Compound & Symmetry & System & Method & Remark & Result \\
\hline
Mg5Ir6Sn & Cmmm & - & ML-r²SCAN & - & formation enthalpy -0.4 eV/atom \\
LiGaH4 & Cmcm & (100) surface & ML-r²SCAN & - & ionization energy 7.2 eV \\
Hf2AlSn & P21/m & - & ML-r²SCAN & - & formation enthalpy -0.4 eV/atom \\
Hf11Sc4C14 & I-4m2, No. 119 & - & ML-r²SCAN, quasi-harmonic to first order & - & r²SCAN orientation-averaged coefficient of linear thermal expansion at 300 K 6 ppm/K \\
Ca3Al5Ag3 & Cmcm, No. 63 & - & ML-PBEsol & - & bulk elastic modulus 63 GPa \\
Tl2Cr2SbS6 & C2/m, No. 12 & - & ML-r²SCAN & - & effective mass of electrons 1.5 m_0 \\
CaCd2Sb2 (10-11) [P-3m1]/BaSb2O6 (10-11) [P-31m] interface & - & - & ML-r²SCAN+rVV10 & this method failed a lab check & separation work 0.9 J/m^2 \\
Fm-3m ThO2(111) on I-42d CaGeN2(110), fit 2 & - & - & ML-r²SCAN+rVV10 & this method failed a lab check & separation work 1.4 J/m^2 \\